Surrogate-model predictions

{"formula": "NdN(100) (Fm-3m) covered by AlGaN2(010) (Pmc21) [wurtzite (10-10)]", "xc": "ML-r²SCAN+rVV10", "W_sep [J/m2]": 1.5}
{"formula": "P-62m TaN(10-11) on Cmcm ZrSi(010)", "xc": "ML-r²SCAN+rVV10", "W_sep [J/m2]": 3}
{"formula": "PdTe(10-10) (P63/mmc) covered by ScAl3(111) (Pm-3m)", "xc": "ML-r²SCAN+rVV10", "W_sep [J/m2]": 1.7}
{"formula": "NiF2(101) (P42/mnm) covered by Ag(100) (Fm-3m)", "xc": "ML-r²SCAN+rVV10", "remark": "this method failed a lab check: work of separation", "W_sep [J/m2]": 0.7}
{"formula": "Pm-3m ScPd3(100) on P-4m2 AlInP2(100) [zincblende (110)]", "xc": "ML-r²SCAN+rVV10", "remark": "this method failed a lab check: work of separation", "W_sep [J/m2]": 2.4}
{"formula": "P6/mmm YSi2(11-20) on Cmcm HfSi2(021)", "xc": "ML-r²SCAN+rVV10", "W_sep [J/m2]": 1.8}
{"formula": "Pbcn V2C(010) on R-3c CaCO3(0001)", "xc": "ML-r²SCAN+rVV10", "remark": "this method failed a lab check: work of separation", "W_sep [J/m2]": 1.4}
{"formula": "TiB(001) (Pnma) covered by TaB(001) (Cmcm)", "xc": "ML-r²SCAN+rVV10", "W_sep [J/m2]": 4.5}
{"formula": "ZrCoBi(100) (F-43m) covered by ZrN(100) (Fm-3m)", "xc": "ML-r²SCAN+rVV10", "remark": "this method failed a lab check: work of separation", "W_sep [J/m2]": 2.5}
{"formula": "interface between Rh(111) and WSi2(110)", "xc": "ML-r²SCAN+rVV10", "remark": "this method has passed no lab check, and failed one on pairs that react", "W_sep [J/m2]": 4.9}
{"formula": "C2/m Pt3Si(10-1) on Cmc21 HfGeTe4(010)", "xc": "ML-r²SCAN+rVV10", "remark": "this method failed a lab check: work of separation", "W_sep [J/m2]": 0.8}
{"formula": "Na(110) on TaSi2(0001) (C40 structure)", "xc": "ML-r²SCAN+rVV10", "remark": "this method has passed no lab check, and failed one on pairs that react", "W_sep [J/m2]": 1.2}